triclinic Si₂₄H₃₂Cl₂N₈O₂Pt (P1̄)
functional: ML-r²SCAN+rVV10
mh: 8.3 m0

MgSc7SnP7 (P63/mmc)
functional: ML-r2SCAN
B0: 90 GPa

ML PtS₂/V(110) interface
functional: ML-r²SCAN+rVV10
unrelaxed work of separation W_sep: 5.02 J/m2

β-Al₁.₂₅In₀.₅Ga₀.₂₅O₃/β-Al₀.₅In₀.₂₅Ga₁.₂₅O₃ interface (substrate: β-AlIn₀.₂₅Ga₀.₇₅O₃(2̄01))
functional: an ML model of a dielectric-dependent hybrid + SOC
remark: this method failed a lab check
conduction band step from β-Al₁.₂₅In₀.₅Ga₀.₂₅O₃ to β-Al₀.₅In₀.₂₅Ga₁.₂₅O₃: -0.34 eV

trigonal ordered Ba₁.₅Ca₀.₅PN₃ (P3̄m1)
functional: ML-r2SCAN
heat of formation: -1.14 eV per atom

BiCd2VO6 (Cmc21)
functional: ML-r2SCAN
shear modulus μ: 26.6 GPa

SiC(110) [F4̄3m]/trigonal SnSe₂(0001)
functional: ML-r²SCAN+rVV10
remark: this method failed a lab check
work of separation W_sep: 0.75 J/m2

tetragonal Cu₂S(100)/β-Zr₂N₂S(0001)
functional: ML-r²SCAN+rVV10
remark: this method failed a lab check
work of separation W_sep: 0.73 J/m2

tetragonal Hf₂SbTe₇ (I4/mmm)
functional: ML-r²SCAN+rVV10
estimated band gap: 0.00 eV

amorphous Hf80Si17Al3 oxide
functional: ML-r²SCAN with HSE06's shift
remark: a learned potential made the glass; this method failed a lab check
estimated optical gap E_opt from Tauc extrapolation: 5.64 eV

monoclinic HfCu₂S₃ (P2₁/m)
functional: ML-r2SCAN
shear modulus μ: 20.6 GPa

cubic CoSi(110)/tetragonal InGaAs₂(100) [zincblende (110)]
functional: ML-r²SCAN+rVV10
remark: this method failed a lab check
work of separation W_sep: 1.44 J/m2

amorphous P₄₉Sc₅₁ (mass density 2.315 g cm⁻³)
functional: ML-r2SCAN
remark: a learned potential made the glass
dielectric constant κ (static): 17.9

cubic RuBi₂CoSr₁₀ (P4̄3m)
functional: ML-r2SCAN
plasma energy ħω_p: 1.22 eV

HfPt3 on SiGe(110)
functional: ML-r2SCAN
specific interfacial energy: 0.72 J/m2

orthorhombic CdCaSe₂ (Pmn2₁)
functional: ML-HSEsol
static k value: 9.0